Output of a DFT surrogate for real and hypothetical materials (not first-principles results)

We ran ML-r2SCAN on the (11-20) surface of ScSrMnCo3 (R3m) and found that its surface energy per unit area is 1.25 J m-2.
When the RaPd2O3(101) surface (I41/amd) is calculated with ML-r2SCAN, the surface energy per unit area is 1.10 J m-2.